ML estimates for real and hypothetical materials (not calculations).

ML-r²SCAN run on Y in Ru at 550 K finished: Gibbs free energy of grain boundary segregation = -1.13 eV